Estimated by a model fitted to DFT

Calculations on interstitial Mo (Mo_i) diffusion in Al2O3 [C2/m, no. 12] (θ-phase, singly positive) with ML-estimated r2SCAN yield a migration barrier of 0.58 eV. With ML-estimated r2SCAN, we obtain for F migration by the interstitial mechanism in SiC [F-43m] (3C, charge +1) a migration barrier of 2.35 eV. Calculations on Va_O-mediated Ga_O diffusion in BeO [P6_3mc, no. 186] (wurtzite, singly positive) with surrogate r2SCAN yield a migration barrier of 4.17 eV. Calculations on Va_Zr-mediated Fe_Zr diffusion in O2Zr [P2_1/c, no. 14] (monoclinic, net charge -5) with ML-predicted HSE06 yield a migration barrier of 2.28 eV.